Machine-learning estimates, not calculations

zinc-blende cadmium(II) telluride, P incorporated on the Te sublattice next to Si incorporated on the Te sublattice
functional: estimated HSE06
remark: shallow levels aren't counted
transition level (-1/-3) above Ev: 1.06 eV